At the ML-r2SCAN+rVV10 level, Ba₉Li₆Se₁₄ in No. 141 (remark: without LO-TO splitting) shows a highest-frequency Γ mode without LO–TO splitting of 385 1/cm.
According to ML-r2SCAN+rVV10, KScS₂ in No. 9 has a mean κ_lat at room temperature with no phonon–isotope scattering (r2SCAN phonon BTE) of 2.82 W/(m K).
At the ML-r2SCAN+rVV10 level, cubic GeTe (110) with a GdTaO₄ (001) overlayer (remark: this method failed a lab check) shows a W_sep of 0.46 J/m².
At the ML-PBEsol+U, on the structure from r2SCAN+U level, FeHf2TaO8 in C2 shows an optical permittivity ε_opt of 6.01.
At the ML-r2SCAN+rVV10 level, Na₂HgO₂ (001) with a LiO (11-20) overlayer (remark: this method failed a lab check) shows a W_sep of 0.65 J/m².
At the ML-r2SCAN+rVV10 level, amorphous Ga89Nb11 oxide (remark: a learned potential made the glass) shows a mass density ρm of 5.13 g/cm^3.
At the ML-r2SCAN+U on a learned potential's paths level, migration of the Ge vacancy in Hf₂GeO₆ in No. 19 (ion charge: 2, path: the easiest) shows an E_mig of 2.18 eV.
At the ML-r2SCAN level, AuSr on amorphous ZrO2 (remark: a learned potential made the glass) shows a work of adhesion Wad for rigid separation of 2.17 J/m².
At the ML-r2SCAN level, the (001) surface of Fe₂Co₃Sn in No. 129 shows a work function Φ of 4.45 eV.
According to ML-r2SCAN, Ti₃Ir in No. 223 has an average linear thermal expansion coefficient at room temperature of 7.3 ppm/K.
According to ML-r2SCAN, Rh5IrZn4 in P4/mmm has an ωp of 5.27 eV.
According to ML-r2SCAN+rVV10, Ba₂MgYSe₄ in No. 10 has a bulk modulus B0 of 54 GPa.
According to ML-r2SCAN, the (100) surface of Ti3PbB in P-4m2 has a work function Φ of 3.71 eV.
At the ML-r2SCAN+rVV10 level, the (111) surface of ScSbO₄ in No. 60 shows a surface energy of 1.54 J/m².
According to an ML model of a dielectric-dependent hybrid with spin–orbit coupling, a KTaO₃/La₀.₅Y₀.₅Al₀.₇₅Ga₀.₂₅O₃ heterostructure, strained to KNb₀.₅Sb₀.₅O₃ (001) (remark: this method failed a lab check) has a conduction band offset ΔEc (positive if lower in the first layer) of 2.84 eV.
According to ML-r2SCAN, SiO₂/HfO₂ (amorphous, oxide dipole layer with In/Be = 75/25) (remark: a learned potential made the glass; this method failed a lab check; the HfO2 is largely crystalline) has a threshold voltage shift of -0.110 V.
According to an ML model of a dielectric-dependent hybrid with spin–orbit coupling, a PbHfₓGe₁₋ₓO₃ (x = 0.25)/NaTaO₃ heterostructure, strained to Sr₀.₅Ca₀.₅TiO₃ (001) (remark: this method failed a lab check) has a conduction band offset ΔEc (positive if lower in the first layer) of 0.25 eV.
At the ML-r2SCAN level, NH₄CsF₂ in No. 62 shows an effective mass of holes of 10.5 m0.
According to ML-HSE06, molybdenum dihydride in No. 225 has a predicted E_gap of 0.00 eV.
At the ML-r2SCAN level, an ErH₂/BP (110) stack shows an interfacial energy σ of 0.92 J/m².
According to ML-r2SCAN+rVV10, Li₂MnSnSe₄ in No. 121 has a mean κ_lat at room temperature with no phonon–isotope scattering (r2SCAN phonon BTE) of 6.6 W/(m K).
According to ML-r2SCAN, the amorphous ZrO₂–La₃Ta interface (remark: a learned potential made the glass; this method failed a lab check) has an effective gate work function φm,eff of 3.58 eV.
According to ML-r2SCAN, MgVN2 in P2/c has an E_f of -1.18 eV atom⁻¹.
At the ML-r2SCAN and r2SCAN+rVV10 level, Li2S·5H2O in Cmcm shows an optical permittivity ε_opt of 2.57.
According to ML-r2SCAN+rVV10, a stack of two AuS monolayers (remark: this method failed a lab check) has a work of separation W_sep of 0.377 J/m².
At the ML-HSE06 level, Mn3CoO4 in I4/mmm shows a predicted E_gap of 2.49 eV.
According to ML-r2SCAN, Sr₂Zn₃In in No. 69 has an ωp of 4.22 eV.
At the ML-r2SCAN level, Li₃CaCuN₂ in No. 74 shows an electron effective mass m* of 0.41 m0.
At the ML-r2SCAN+rVV10 level, a-Si₂₁.₈Al₁₀.₂Zn₃.₃La₁.₁O₆₃.₇ (remark: a learned potential made the glass) shows an elastic modulus (E) of 77 GPa.
At the ML-r2SCAN level, a-Si–Al–Sr–O–N (34.6 at.% Si, 3.7 at.% Al, 2.4 at.% Sr, 23.7 at.% O and 35.6 at.% N) (remark: a learned potential made the glass) shows a low-frequency dielectric constant of 7.7.
According to ML-r2SCAN+rVV10, the (100) surface of CuSn₂Bi₃ in No. 9 has a surface energy of 0.49 J/m².
At the ML-r2SCAN level, Ru2VGe in Fm-3m shows an ωp of 2.63 eV.